Estimates for ideal, clean interfaces

estimated r2SCAN+rVV10 predicts that R-3c TeO3(0001) on R-3c NaNO3(0001) has a work per unit area to separate the interface into two free surfaces of 0.64 J/m2. estimated r2SCAN+rVV10 predicts that Fe2B(001) [I4/mcm] grown on Ti2AlC(0001) [P6_3/mmc] has a work per unit area to separate the interface into two free surfaces of 4.99 J/m2. estimated r2SCAN+rVV10 predicts that MoP(10-10) [P-6m2] grown on CuCrO2(1-102) [R-3m] (remark: this method failed a lab check: work of separation) has a work per unit area to separate the interface into two free surfaces of 1.12 J/m2. estimated r2SCAN+rVV10 gives I41/amd Sn(101) on P63/mmc Zn(0001) a work per unit area to separate the interface into two free surfaces of 0.95 J/m2. estimated r2SCAN+rVV10 gives AcH2(111) [Fm-3m] grown on GeO2(10-10) [P3_121] (remark: this method failed a lab check: work of separation) a work per unit area to separate the interface into two free surfaces of 3.58 J/m2. estimated r2SCAN+rVV10 gives Ni3Si(111) [Pm-3m] grown on PbSe(111) [Fm-3m] (remark: this method failed a lab check: work of separation) a work per unit area to separate the interface into two free surfaces of 1.07 J/m2. estimated r2SCAN+rVV10 gives Ti6O(0001) [P-31c] grown on CuI(111)B [F-43m] (remark: this method failed a lab check: work of separation) a work per unit area to separate the interface into two free surfaces of 2.09 J/m2. estimated r2SCAN+rVV10 gives Bi2O2Se(112) [I4/mmm] grown on ZnSnF6(01-12) [R-3] a work per unit area to separate the interface into two free surfaces of 0.44 J/m2.